Estimated by a model fitted to DFT

surrogate r2SCAN+rVV10 run on Co2MnSi(110) on top of SrF2(110) (remark: this method failed a lab check: work of separation) finished: work of separation W_sep = 0.7 J/m^2
surrogate r2SCAN+rVV10 run on Hf2Si(101) on top of Sr4P2O(110) (remark: this method failed a lab check: work of separation) finished: work of separation W_sep = 1.2 J/m^2
surrogate r2SCAN+rVV10 run on Zr5Te4(100) on top of Bi4Ge3O12(110) (remark: this method failed a lab check: work of separation) finished: work of separation W_sep = 1 J/m^2
surrogate r2SCAN+rVV10 run on P63/mmc Re(10-11) on R3c ZnSnO3(11-20) (remark: this method failed a lab check: work of separation) finished: work of separation W_sep = 3.1 J/m^2
surrogate r2SCAN+rVV10 run on P2/c GdTaO4(001) on Pnma LaRhO3(100) finished: work of separation W_sep = 2 J/m^2
surrogate r2SCAN+rVV10 run on LaS(100) on top of MnTe(10-10) (remark: this method failed a lab check: work of separation) finished: work of separation W_sep = 0.8 J/m^2
surrogate r2SCAN+rVV10 run on FeAl3Si2(001) on top of TaN(10-10) [P-6m2] finished: work of separation W_sep = 2.9 J/m^2
surrogate r2SCAN+rVV10 run on Cd(10-10) on top of K2Se(111) (remark: this method failed a lab check: work of separation) finished: work of separation W_sep = 0.5 J/m^2
surrogate r2SCAN+rVV10 run on HoTl(100) on top of Co2MnGa(100) finished: work of separation W_sep = 3.8 J/m^2
surrogate r2SCAN+rVV10 run on Hf3Ge2(100) on top of ScSi(001) finished: work of separation W_sep = 2.9 J/m^2
surrogate r2SCAN+rVV10 run on FeSe2(101) on top of Rh2S3(100) finished: work of separation W_sep = 2 J/m^2
surrogate r2SCAN+rVV10 run on Fm-3m Pd(110) on Pbam Ru5Si3(100) finished: work of separation W_sep = 4.4 J/m^2
surrogate r2SCAN+rVV10 run on α-W(110) on top of monoclinic HfZrO4(001) [ferroelectric hafnia (100)] (remark: this method failed a lab check: work of separation) finished: work of separation W_sep = 2.2 J/m^2
surrogate r2SCAN+rVV10 run on Zn(0001) on top of AgBr(100) (remark: this method failed a lab check: work of separation) finished: work of separation W_sep = 0.8 J/m^2
surrogate r2SCAN+rVV10 run on ZnSe(110) on top of LaOCl(001) finished: work of separation W_sep = 0.2 J/m^2
surrogate r2SCAN+rVV10 run on Yb(100) on top of TiN(100) finished: work of separation W_sep = 1.4 J/m^2